| Crystal | Method | Remark | CBO (second layer relative to the first layer) [eV] |
|---|---|---|---|
| Na0.5K0.5SbO3–Y0.5La0.5ScO3 heterointerface on NdGaO3(001) | an ML model of a dielectric-dependent hybrid+SOC | this method failed a lab check | 3.9 |
| BaTiO3–Pb0.5Sr0.5TiO3 heterointerface on PbSnO3(001) | an ML model of a dielectric-dependent hybrid+SOC | this method failed a lab check | 0.1 |